compound & method & remark & result \\
\hline
amorphous Ti61Si20Ge12Zr7 oxide & ML-r2SCAN+rVV10 & a learned potential made the glass & formation energy -3.04 eV/atom \\
glassy (TiO$_{2}$)$_{0.717}$(ZrO$_{2}$)$_{0.196}$(La$_{2}$O$_{3}$)$_{0.087}$ & ML-r2SCAN+rVV10 & a learned potential made the glass & Young's modulus 117 GPa \\